Task: estimate the ML-PBE0 result for Pa2Sc4Te2S9 [P21].
Answer: estimated E_gap 2.14 eV

Task: estimate the ML-r2SCAN+rVV10 result for Im-3m Nb(110) on Pm-3m CuAu3(111) (remark: this method failed a lab check).
Answer: work of interfacial separation 3.75 J m-2

Q: What does ML-r²SCAN give for ZnFe3La2Ge4 [P-4m2]?
A: The estimated E_gap is 0.00 eV.

Task: estimate the ML-r2SCAN+rVV10 result for the PdSeO3 homobilayer (remark: this method failed a lab check).
Answer: interlayer separation energy 0.408 J m-2